# Machine-learning estimates for possibly hypothetical materials (not first-principles results)

Task: estimate the ML-r2SCAN+U result for CaMn(SeO4)2 in P4/n (remark: without LO-TO splitting).
Answer: highest phonon wavenumber at q = 0 (without LO–TO splitting) 899 1/cm

Q: What does ML-r²SCAN give for La4Rh3 on AlN(0001)?
A: The interface energy is 1.52 J m-2.

Task: estimate the ML-r²SCAN result for a pair of Ca_Mg and Mg_Ca antisite defects in CaMgO2 in P4/mmm (charge: 0).
Answer: energy cost of swapping two nearby atoms -0.11 eV

Q: What does ML-r²SCAN give for the (11-22) face of Zr4GaO3 in P63/mmc?
A: The r²SCAN ΔE_ads(H) is -1.09 eV.

Task: estimate the ML-HSE06 result for SmScS3 in Pnma.
Answer: electronic part of the relative permittivity (εel) 6.82

Task: estimate the ML-r2SCAN+rVV10 result for a Cu3Au(111)/Si-terminated Mo3Si(110) (A15 structure) stack (remark: this method failed a lab check).
Answer: reversible work per unit area to separate the interface into two free surfaces 2.95 J m-2

Q: What does ML-DD-RSH-CAM give for P on Se's site in MgSe2 in Pa-3 (remark: further charges may be stable)?
A: The trap level Et − Ev (0/+1) is 0.51 eV.

Q: What does an ML model of a dielectric-dependent hybrid + spin-orbit coupling give for NaTaO3/KNb0.25Sb0.75O3 on SrTiO3(001) (remark: this method failed a lab check)?
A: The ΔEc (KNb0.25Sb0.75O3 relative to NaTaO3) is -1.11 eV.

Task: estimate the ML-r2SCAN+rVV10 result for Pm-3m MgPd(110) on top of Fd-3m PrMg2(111) (remark: this method failed a lab check).
Answer: work per unit area to separate the interface into two free surfaces 2.17 J m-2

Q: What does ML-r2SCAN+rVV10 give for the (10-14) face of minrecordite CaZn(CO3)2?
A: The VBM depth below vacuum is 6.48 eV.

Task: estimate the ML-r2SCAN+rVV10 result for Pm-3m LaCd(110) on P-3m1 Nd2O2Se(0001) (remark: this method failed a lab check).
Answer: work per unit area to separate the interface into two free surfaces 1.15 J m-2

Q: What does ML-DD-RSH-CAM give for interstitial Li in Li3N in Pm-3m (remark: further charges may be stable)?
A: The trap level Et − Ev (0/+1) is 2.74 eV.

Q: What does ML-r2SCAN+rVV10 on a learned potential's paths give for diffusion of interstitial selenium in Tl3TaSe4 in I-43m (path: the easiest)?
A: The migration barrier Em is 0.33 eV.

Q: What does ML-r²SCAN give for the (110) face of Hf2Rh in I4/mmm?
A: The surface energy γ is 1.94 J m-2.

Q: What does ML-r2SCAN+rVV10 give for glassy Ge29Te65Se6 (remark: a learned potential made the glass)?
A: The mass density ρm is 5.31 g/cm3.

Task: estimate the ML-r2SCAN+rVV10 result for the (011) face of Y6WI10 in P-1 (from the bulk band edges).
Answer: VBM depth below vacuum 3.94 eV